Estimates from a network trained on simulations for real and hypothetical materials (not simulated directly).

At the ML-HSE06 + spin-orbit coupling level, the junction between In0.1875Al0.8125As and In0.1875Ga0.8125P on a (001) InP substrate (remark: this method failed a lab check) shows a conduction band offset ΔEc (positive if lower in the first layer) of -0.3 eV.
According to ML-r2SCAN meta-GGA, Li8Ba3Sr3Si4N12 [C2/m] has an optical dielectric constant calculated with r2SCAN of 5.0.
According to ML-r2SCAN meta-GGA, PdPt3Si2 [Pmc21] has an E_form of -0.7 eV per atom.
At the ML-r2SCAN+rVV10 level, Al2O3-Bi2O3-SiO2-SnO2 glass (17.7 mol% Bi2O3, 12.4 mol% SiO2 and 10.6 mol% SnO2, balance Al2O3) (remark: a learned potential made the glass) shows a ΔE_form of -2.7 eV per atom.
At the ML-r2SCAN meta-GGA level, Co12Ni17 [I-43m] shows a G-modulus of 76 GPa.
According to ML-r2SCAN+rVV10, B2O3-Al2O3-SiO2 glass (29.1 mol% B2O3 and 28.3 mol% Al2O3, balance SiO2) (remark: a learned potential made the glass) has a dens. of 2.3 g/cm^3.
At the ML-r2SCAN with HSE06's shift level, Al15Bi22S26Se37 glass (remark: a learned potential made the glass; this method failed a lab check) shows a predicted optical band gap (Tauc) of 1.6 eV.
At the ML-r2SCAN with HSE06 band edges level, WRh3 deposited on ZnO(000-1) (remark: this method failed a lab check) shows an electron Schottky barrier of 0.2 eV.
According to ML-HSE06 hybrid DFT, Mg4Al4Ga3BiS16 [I-4] has an ε∞ of 4.9.
According to ML-r2SCAN+rVV10 with HSE06 band edges, Pnma Sr3SiO(100) covered by R3m NiS(11-20) (remark: this method failed a lab check) has an electron Schottky barrier of 0.8 eV.
According to ML-r2SCAN+rVV10, the 1L-h-BN/TaS2 interface has an unrelaxed work of adhesion of 0.3 J m-2.
At the ML-r2SCAN meta-GGA level, Rh and U on each other's sites in U3Ni3Rh4 [I-43d, #220] (charge: 0) shows a formation energy of a close antisite pair of 2.5 eV.
At the ML-r2SCAN meta-GGA level, the (102) Y2ZrCu surface [P4/mmm] shows a WF of 3.4 eV.
At the ML-r2SCAN with HSE06 band edges level, Cl on O's site in Zn2SnO4 [P4122] (remark: further charges may be stable) shows a (+/0) defect level above the top of the valence band of 3.2 eV.
At the ML-r2SCAN meta-GGA level, BaAu2AlSn [I-4m2] shows a predicted VBM–CBM gap of 0.0 eV.
At the ML-r2SCAN meta-GGA level, Al2SeTe2 [I41md] shows an optical dielectric constant calculated with r2SCAN of 5.4.
According to ML-r2SCAN with hybrid band edges, the a-AlTaO4/SiGe interface (remark: a learned potential made the glass; this method failed a lab check) has a conduction band offset (insulator minus the semiconductor) of 1.4 eV.
According to ML-r2SCAN+rVV10, a P63/mmc Sr(0001)/Pnma CaSnO3(010) junction (remark: this method failed a lab check) has a work per unit area to separate the interface into two free surfaces of 3.2 J m-2.
At the ML-HSE06 hybrid DFT level, CoC2O4 [P21/c] shows an ε∞ of 3.0.
According to ML-r2SCAN+rVV10 with HSE06 band edges, the 1L-GaTe/TiSe2 interface (remark: this method failed a lab check) has an electron Schottky barrier of 1.7 eV.
According to an ML model of a dielectric-dependent hybrid + spin-orbit coupling, the junction between PbHf0.75Ge0.25O3 and LaGa0.75Sc0.25O3 on a (001) BiGa0.75In0.25O3 substrate (remark: this method failed a lab check) has a conduction band offset ΔEc (positive if lower in the first layer) of 2.2 eV.
At the ML-r2SCAN+rVV10 with HSE06 band edges level, a film of Sn(100) on BeAl2O4(101) shows an electron Schottky barrier of 4.6 eV.
According to ML-HSE06 hybrid DFT, PrCeF6 [Amm2] (remark: 4f levels left out) has a predicted VBM–CBM gap of 4.8 eV.
According to ML-r2SCAN+rVV10 with HSE06 band edges, P63/mmc CuAlO2(11-20) covered by I41/amd BaCu2O2(100) has a valence band offset ΔEv (positive if lower in the substrate) of 0.0 eV.
According to ML-r2SCAN meta-GGA, Hf9Mg6C10N20 [P-3m1] has an E_form of -1.1 eV per atom.
At the ML-HSE06 hybrid DFT level, PdO2 [P2] shows a predicted VBM–CBM gap of 1.4 eV.
According to ML-GGA-PBEsol, Zr4Nb2Mo3As4C4 [Cmcm] has a G-modulus of 111 GPa.
At the ML-r2SCAN+rVV10 level, the 1L-GaS/As(01-12) interface shows an unrelaxed work of adhesion of 0.3 J m-2.
At the ML-GW (G₀W₀@r2SCAN) level, Cs6K2Er2Mg3S10 [C2/m] (remark: 4f levels left out) shows a predicted VBM–CBM gap of 4.3 eV.
At the ML-r2SCAN+rVV10 level, an I4/mmm Ba2ZrO4(001)/I-42m Cu2ZnGeS4(110) junction (remark: this method failed a lab check) shows a work per unit area to separate the interface into two free surfaces of 0.7 J m-2.
According to ML-r2SCAN+rVV10 with HSE06 band edges, a film of Al(111) on SnO2(100) has an electron Schottky barrier of -0.6 eV.
At the ML-r2SCAN+rVV10 level, SrSn2I6 [R-3m] shows a CBM effective mass of 0.4 mₑ.